Wherever a method is named below, the value is a machine-learned estimate of what it would give, not a calculation or measurement. Some random noise has been added.

ML-HSE06 hybrid DFT | the vacancy-centred Zn2SV cluster in diamond cubic Si (Fd-3m) | total binding energy (energy released on assembling the neutral cluster from isolated neutral defects) | 6.3 eV
In ML-HSE06 hybrid DFT, the trap binding energy (last interstitial only, all species neutral, positive if trapped) associated with the S interstitial bound to the P3V complex in diamond cubic Si (No. 227) is about 2.6 eV.
The ML-HSE06 hybrid DFT incremental interstitial binding energy for the H interstitial trapped by a complex of one vacancy and four P on adjoining lattice sites in Si (remark: all defects neutral) is 1.67 eV.
For the Ag_i defect trapped by a vacancy decorated with four Bi on adjacent substitutional sites in diamond-cubic Ge (Fd-3m) (remark: all defects neutral), we find the ML-HSE06 hybrid DFT incremental interstitial binding energy to be 0.6 eV.
If you need the E_bind (energy cost of separating the pair) for neutral defects for a complex of substitutional vanadium on the Si site and a N interstitial in zinc-blende SiGe (F-43m, No. 216, ordered alloy), ML-HSE06 hybrid DFT gives 2.4 eV.
What does ML-HSE06 hybrid DFT give for the binding energy of the added interstitial of the complex formed when an extra Pt atom between lattice sites joins a vacancy whose nearest neighbours include one Te in Si-I (remark: all defects neutral)? 4.1 eV.
System: a substitutional Sr dopant paired with a substitutional Ca dopant in α-Ge; functional: ML-HSE06 hybrid DFT; binding energy Eb (energy cost of separating the pair) for neutral pair from neutral constituents: about 2.5 eV.
The predicted incremental interstitial binding energy for Si containing the H interstitial attached to a single C2V defect (remark: all defects neutral), using ML-HSE06 hybrid DFT, is 2.92 eV.
ML-HSE06 hybrid DFT | a cluster of one B and three Zn substituted next to a vacancy in diamond-cubic Ge (Fd-3m) (remark: all defects neutral) | total vacancy-dopant binding energy | 2.5 eV
The short answer is that the ML-HSE06 hybrid DFT binding energy (positive if they attract) (between neutral defects) for Ag on Si's site next to Pd on Si's site in zinc-blende SiGe (F-43m, an ordered alloy) is about 0.1 eV.
